Machine-learning estimates, not calculations

Q: What does estimated r2SCAN+rVV10 give for triclinic HfZrO₄ (101) [baddeleyite (-101)] deposited on tetragonal K₂PtCl₄ (201)?
A: The work of interfacial separation is 0.52 J/m2.

Q: What does estimated r2SCAN+rVV10 give for tetragonal NbGa₃ (112) deposited on cubic LiCl (100) (remark: this method failed a lab check: work of separation)?
A: The work of interfacial separation is 0.62 J/m2.

Q: What does estimated r2SCAN+rVV10 give for P4/mmm CoPt(001) on Pm-3m SrMnO3(111) (remark: this method failed a lab check: work of separation)?
A: The work of interfacial separation is 2.62 J/m2.

Q: What does estimated r2SCAN+rVV10 give for a Ca (001)/fluorite-type CaF₂ (110) stack (remark: this method failed a lab check: a work of adhesion's change between two substrates)?
A: The work of separation (WoS) is 0.6 J/m2.